Rough figures, taken from calculations and perturbed at random

zinc-blende SiGe, P on Si's site next to a vacancy of Ge, an ordered alloy by approximate HSE06 (remark: P_Si–v_Ge(0) can rearrange into a lower defect; P_Si(+1) can rearrange into a lower defect; v_Ge(0) can rearrange into a lower defect) => equilibrium binding energy at the valence band's top 0.51 eV
HfZrO4 (space group Pc), nearest-neighbour configuration of substitutional W on the Hf site and a single Y atom replacing Hf, an ordered alloy by approximate HSE06 => binding energy (positive if they attract) (W_Hf(+2) + Y_Hf(-1) → W_Hf–Y_Hf(+1)) 0.66 eV
wurtzite GaN, Sn_Ga substitution next to substitutional Sn on the Ga sublattice by approximate HSE06 => binding energy of the complex formed via Sn_Ga(+1) + Sn_Ga(+1) → Sn_Ga–Sn_Ga(+2) -0.45 eV
cubic diamond (C), complex of a N atom occupying a C site and a Sn_C substitution by approximate HSE06 => energy gain upon N_C(+1) + Sn_C(0) → N_C–Sn_C(+1) 1.45 eV
wurtzite AlN, scandium in place of one aluminum atom next to titanium substituting for aluminum by approximate HSE06 => binding energy (positive if they attract) (Sc_Al(0) + Ti_Al(-1) → Sc_Al–Ti_Al(-1)) 0.09 eV
4H-SiC, nearest-neighbor pair of germanium at a silicon site and substitutional boron on the carbon sublattice by approximate HSE06 => energy gain upon B_C(0) + Ge_Si(0) → B_C–Ge_Si(0) 0.21 eV
monoclinic HfO2 (space group P21/c), Mg on Hf's site next to Sr on Hf's site by approximate HSE06 (remark: the host may rearrange around Mg_Hf–Sr_Hf(-2)) => binding energy of the -2 complex 1.64 eV
cubic BN, single B vacancy paired with the C-on-N substitution at nearest-neighbour distance by approximate HSE06 (remark: C_N–v_B(+1) can rearrange into a lower defect; C_N–v_B can rearrange into a lower defect) => Fermi-level-dependent binding energy at the valence band's top 1.54 eV
diamond-cubic Ge, 1NN complex of one Al atom in place of a host Ge atom with H at an interstitial site by approximate HSE06 => binding energy (positive if they attract) (Fermi level at the conduction band's bottom) 0.1 eV
β-Si3N4, C on the N site paired with a C_Si substitution by approximate HSE06 => charge-conserving binding energy for C_N(-1) + C_Si(-2) → C_N–C_Si(-3) -0.11 eV
zinc-blende GaP, H interstitial and the P monovacancy on neighbouring sites by approximate HSE06 (remark: v_P–H_i can rearrange into a lower defect; v_P can rearrange into a lower defect) => defect-pair binding energy for v_P(+1) + H_i(+1) → v_P–H_i(+2) 1.05 eV
fluorite CaF2, one F atom in an interstitial position directly beside a single Y atom replacing Ca by approximate HSE06 (remark: the host may rearrange around Y_Ca–F_i(-1)) => pair binding energy at total charge -1 0.7 eV
rock-salt MgO, F in place of one O atom next to a missing Mg atom by approximate HSE06 => fixed-charge binding energy for F_O(+1) + v_Mg(+1) → F_O–v_Mg(+2) -0.15 eV
zinc-blende ZnS, aluminum replacing a zinc atom paired with a missing zinc atom by approximate HSE06 => stabilization energy of the pair in Al_Zn(+1) + v_Zn(-2) → Al_Zn–v_Zn(-1) 1.09 eV
α-quartz SiO2, Ga substituting for Si paired with substitutional S on the O sublattice by approximate HSE06 => binding energy for Ga_Si(-1) + S_O(+1) → Ga_Si–S_O(0) 2.09 eV
c-Si, one P atom in place of a host Si atom and the Zn_Si substitutional defect on neighbouring sites by approximate HSE06 => neutral binding energy 2.22 eV
bixbyite In2O3, Mo_In-N_O pair by approximate HSE06 (remark: the host may rearrange around Mo_In–N_O(+7); Mo_In–N_O(+7) may not be converged) => binding energy for Mo_In(+3) + N_O(+4) → Mo_In–N_O(+7) -3.3 eV
monoclinic ZrO2 (space group P21/c), H interstitial immediately neighbouring a vacancy on the Zr sublattice by approximate HSE06 (remark: v_Zr can rearrange into a lower defect) => binding energy when E_F lies at mid-gap 2.32 eV
InGaZnO4 (space group P2/m), Li_Zn-N_O complex, an ordered alloy by approximate HSE06 (remark: N_O(+4) may not be converged) => charge-conserving binding energy for Li_Zn(-1) + N_O(+4) → Li_Zn–N_O(+3) 1.12 eV
wurtzite BeO, nearest-neighbor pair of fluorine at an oxygen site and boron on the beryllium site by approximate HSE06 (remark: B_Be–F_O(-3) can rearrange into a lower defect; B_Be–F_O can rearrange into a lower defect) => charge-conserving binding energy for B_Be(-2) + F_O(-1) → B_Be–F_O(-3) 2.64 eV
Si2N2O (space group Cmc21), Al_Si-C_N pair by approximate HSE06 => binding energy (positive if they attract) (between neutral defects) 0.11 eV
θ-Al2O3, Si on the Al sublattice in the first coordination shell of substitutional N on the O site by approximate HSE06 => binding energy (attraction positive) for N_O(+1) + Si_Al(+1) → N_O–Si_Al(+2) -0.11 eV
wurtzite ZnO, Ag_Zn substitution next to a N atom occupying an O site by approximate HSE06 => complex binding energy for total charge +2 2.04 eV
ZB GaAs, Be on Ga's site next to Sn on Ga's site by approximate HSE06 => binding energy (Fermi level at mid-gap) 0.14 eV